Properties predicted by machine learning for known or invented materials

* a-(HfO2)0.642(GeO2)0.321(Y2O3)0.036: ML-r2SCAN+rVV10 (remark: a learned potential made the glass) ΔE_f -3.1 eV per atom
* a-Zr0.78Nb0.22O1.237N0.582: ML-r2SCAN+rVV10 (remark: a learned potential made the glass) ΔE_f -2.8 eV per atom
* amorphous Zn47S46Sn7 oxide: ML-r2SCAN+rVV10 (remark: a learned potential made the glass) ΔE_f -1.8 eV per atom
* amorphous Zr61Bi35Nb4 oxide: ML-r2SCAN+rVV10 (remark: a learned potential made the glass) ΔE_f -2.9 eV per atom
* a-(TiO2)0.41(SiO2)0.37(WO3)0.22: ML-r2SCAN+rVV10 (remark: a learned potential made the glass) ΔE_f -2.9 eV per atom
* a-(ZnO)0.67(SnO2)0.283(Al2O3)0.047: ML-r2SCAN+rVV10 (remark: a learned potential made the glass) ΔE_f -1.8 eV per atom
* a-Co60B21C19: ML-DFT-r2SCAN (remark: a learned potential made the glass) ΔE_f 0.2 eV per atom
* a-(Ga2O3)0.681(SiO2)0.319: ML-r2SCAN+rVV10 (remark: a learned potential made the glass) ΔE_f -2.2 eV per atom
* a-In41Te46S13: ML-r2SCAN+rVV10 (remark: a learned potential made the glass) ΔE_f -0.4 eV per atom
* a-Ni50Al28N22: ML-DFT-r2SCAN (remark: a learned potential made the glass) ΔE_f -0.3 eV per atom
* a-Ge55Sb7Se9S29: ML-r2SCAN+rVV10 (remark: a learned potential made the glass) ΔE_f -0.1 eV per atom
* amorphous Ti69Hf31 oxide: ML-r2SCAN+rVV10 (remark: a learned potential made the glass) ΔE_f -3.4 eV per atom